Estimates, from a fitted model

# ML-estimated band gap [electron volts]; ML-estimated formation enthalpy [eV/atom]; ML-estimated volume per atom V₀ [Å³/atom]
ZnTe0.34Se0.66 2.30 -0.77 24.4
rhombohedral Cl₀.₀₈Ag₀.₉₂ScO₂ (space group R3̄m) 3.99 -2.54 13.74
Rb2SnBr5.81I0.19 2.65 -1.43 34.5
Mg0.29Zn0.71Se 3.07 -1.04 23.6
CsHgSe₃Tm 2.46 -1.38 30.4
orthorhombic Os₂P₃ (space group Pbcn) 1.07 -0.50 14.49
CdO₇Sr₂TlZn₂ 2.40 -1.94 13.94
Zn₀.₇₃Mn₀.₂₇Se 2.85 -0.86 23.5
K2BiI2Cl3 2.21 -1.35 35.4
Se0.75Te2.25Bi2 (space group R-3m) 0.23 -0.19 32.6
Cu₂Sr₀.₀₅Pb₀.₉₅O₂ 1.90 -0.83 15.16
SrBi₀.₈Sb₁.₂S₄ 1.44 -0.87 25.4
AsBiCd₂O₆ 3.01 -1.43 14.24
Cr₄LiO₁₂Ta₃ 1.89 -2.64 10.95
CeCrOSe₂ 0.64 -2.03 18.54
MgNa₂S₆Si₂ 3.75 -1.22 22.2
I₃Tl 1.46 -0.34 41.3
Bi2Te2.85Ge0.15 0.21 -0.18 33.1
LiTa₀.₀₅Nb₀.₉₅S₂ 1.26 -1.47 15.54
Cd₀.₂₇Hg₀.₇₃Te 0.15 -0.24 33.7
Ba₂O₁₁P₂Te₂ 4.56 -2.40 15.46
CsBr₀.₈₅Cl₀.₁₅ 7.01 -2.13 39.5
NNbNiO₂ 1.62 -1.65 10.54
Ca₂O₁₄Sb₃Tb₃ 4.50 -2.87 12.89